Values estimated by a neural network (not calculations)

| formula | theory | remark | Young's modulus [GPa] |
|---|---|---|---|
| amorphous TiGeSe (atomic ratio Ti:Ge:Se = 43:38:19) | ML-r2SCAN+rVV10 | a learned potential made the glass | 90 |
| amorphous TiAs (atomic ratio Ti:As = 28:72) | ML-r2SCAN+rVV10 | a learned potential made the glass | 63 |
| amorphous C55H26Si19 at 1.800 g/cm³ | ML-r2SCAN+rVV10 | a learned potential made the glass | 94 |
| amorphous Si76B15Al9 oxynitride with 5% N | ML-r2SCAN+rVV10 | a learned potential made the glass | 67 |
| amorphous Ta79Si21 oxide | ML-r2SCAN+rVV10 | a learned potential made the glass | 84 |
| amorphous Co81B15Mo4 | ML-r2SCAN | a learned potential made the glass; the modulus is about 15% above a fully relaxed glass's | 171 |
| amorphous As18Te49P33 | ML-r2SCAN+rVV10 | a learned potential made the glass | 21 |
| amorphous Cu70N30 | ML-r2SCAN | a learned potential made the glass; the modulus is about 15% above a fully relaxed glass's | 61 |
| amorphous Si–La–Y–O–N (25.7 at.% Si, 10.3 at.% La, 3.6 at.% Y, 36.9 at.% O and 23.6 at.% N) | ML-r2SCAN+rVV10 | a learned potential made the glass | 108 |
| amorphous Zr86C14 at 2.312 g/cm³ | ML-r2SCAN+rVV10 | a learned potential made the glass | 87 |
| amorphous In–P–O (26.4 at.% In, 9.7 at.% P and 63.9 at.% O) | ML-r2SCAN+rVV10 | a learned potential made the glass | 87 |
| amorphous Si–Sr–La–O–N (26.3 at.% Si, 15.1 at.% Sr, 1.7 at.% La, 30.2 at.% O and 26.7 at.% N) | ML-r2SCAN+rVV10 | a learned potential made the glass | 95 |
| amorphous Fe64Sn32Zr4 oxynitride with 31% N | ML-r2SCAN+rVV10 | a learned potential made the glass | 118 |
| amorphous Zn–Hf–Ga–O (38.5 at.% Zn, 6.5 at.% Hf, 1.4 at.% Ga and 53.6 at.% O) | ML-r2SCAN+rVV10 | a learned potential made the glass | 97 |
| amorphous Ca–Mg–O (46.5 at.% Ca, 3.5 at.% Mg and 50 at.% O) | ML-r2SCAN+rVV10 | a learned potential made the glass | 70 |
| amorphous Bi52Ta34Ti14 oxide | ML-r2SCAN+rVV10 | a learned potential made the glass | 68 |
| amorphous Sc64Hf17Si12B7 | ML-r2SCAN | a learned potential made the glass; the modulus is about 15% above a fully relaxed glass's | 73 |
| amorphous Ca90Ni10 oxide | ML-r2SCAN+rVV10 | a learned potential made the glass | 70 |
| amorphous AsSbTe (atomic ratio As:Sb:Te = 34:5:61) | ML-r2SCAN+rVV10 | a learned potential made the glass | 20 |
| amorphous SiC:H (70 at.% Si, 17 at.% C and 13 at.% H, mass density 2.263 g cm⁻³) | ML-r2SCAN+rVV10 | a learned potential made the glass | 118 |
| amorphous Sn–Ga–Mg–Zn–O (24.6 at.% Sn, 5.8 at.% Ga, 2.9 at.% Mg, 2.9 at.% Zn and 63.8 at.% O) | ML-r2SCAN+rVV10 | a learned potential made the glass | 128 |
| amorphous La–Na–O (27.5 at.% La, 20.8 at.% Na and 51.7 at.% O) | ML-r2SCAN+rVV10 | a learned potential made the glass | 57 |
| amorphous TiSi (atomic ratio Ti:Si = 63:37) | ML-r2SCAN+rVV10 | a learned potential made the glass | 155 |
| amorphous SiPTeSe (atomic ratio Si:P:Te:Se = 19:11:35:35) | ML-r2SCAN+rVV10 | a learned potential made the glass | 15 |